Estimated by a model fitted to DFT

Calculations on Cmc21 Si2N2O(010) with a P6/mmm NbAu2(10-11) overlayer with estimated r²SCAN+rVV10 (remark: this method failed a lab check: work of separation) yield a work of separation per unit area of 2.19 J/m².

With estimated r²SCAN+rVV10, we obtain for P-43m Cu3TaTe4(100) with a Fm-3m TiC(100) overlayer (remark: this method failed a lab check: work of separation) a work of separation per unit area of 0.85 J/m².

With estimated r²SCAN+rVV10, we obtain for Sc(0001) on Ti-terminated Ti2SC(0001) (remark: this method has passed no lab check, and failed one on pairs that react) an interface separation energy of 3.37 J/m².

With estimated r²SCAN+rVV10, we obtain for I4/mmm NbGa3(101) on P63/mmc Sr(10-11) a work of separation per unit area of 2 J/m².